Within ML-r2SCAN, RbK2Al3F12 (R-3m) is found to have a hole density of states mass of 23.8 m_e.
AsO32Sb7Tl24 (P63, hexagonal) (300 K) was studied in ML-r2SCAN, where its four phonon percent of heat carrying phonons scattering equals 19.6.